Estimates for ideal, clean interfaces

surrogate r2SCAN+rVV10 run on Cu3TaS4(110) with a Pd(110) overlayer (remark: this method failed a lab check: work of separation) finished: work of separation = 2.07 J/m2
surrogate r2SCAN+rVV10 run on F-43m BeTe(100) on Pm-3m RbGeI3(110) finished: work of separation = 0.3 J/m2
surrogate r2SCAN+rVV10 run on Bi2In4S9(100) with an YPt2(110) overlayer (remark: this method failed a lab check: work of separation) finished: work of separation = 1.24 J/m2
surrogate r2SCAN+rVV10 run on wurtzite-structured GaN(10−10)–Hf(0001) interface (remark: this method failed its lab check) finished: work of separation = 3.12 J/m2
surrogate r2SCAN+rVV10 run on VRh3(110) with a TmIn3(110) overlayer finished: work of separation = 3.94 J/m2
surrogate r2SCAN+rVV10 run on LaScO3(100) with a NiSb2(110) overlayer (remark: this method failed a lab check: work of separation) finished: work of separation = 0.94 J/m2
surrogate r2SCAN+rVV10 run on YOF(0001) with a Cs2SnCl6(111) overlayer finished: work of separation = 0.31 J/m2
surrogate r2SCAN+rVV10 run on Pd(111) with a LaPb3(111) overlayer finished: work of separation = 3.02 J/m2
surrogate r2SCAN+rVV10 run on RbErO2(0001) with a Dy(10-10) overlayer (remark: this method failed a lab check: work of separation) finished: work of separation = 0.32 J/m2
surrogate r2SCAN+rVV10 run on Ni3B(010) with a ZrSi(111) overlayer finished: work of separation = 4.27 J/m2
surrogate r2SCAN+rVV10 run on Pd4Se(110) with a WC(10-10) overlayer finished: work of separation = 3.52 J/m2
surrogate r2SCAN+rVV10 run on β-NaFeO2-structured MgSiN2(100)–Ag(111) interface (remark: this method failed its lab check) finished: work of separation = 1.29 J/m2
surrogate r2SCAN+rVV10 run on ScGe(111) with a TiB2(0001) overlayer finished: work of separation = 3.53 J/m2
surrogate r2SCAN+rVV10 run on Ca(100) with a Ta3AlC2(0001) overlayer finished: work of separation = 2.1 J/m2
surrogate r2SCAN+rVV10 run on Fm-3m ScAs(100) on Pmmn CuTe(001) finished: work of separation = 0.45 J/m2
surrogate r2SCAN+rVV10 run on P63/mmc PtSn(10-10) on Fm-3m Li2Te(111) (remark: this method failed a lab check: work of separation) finished: work of separation = 0.78 J/m2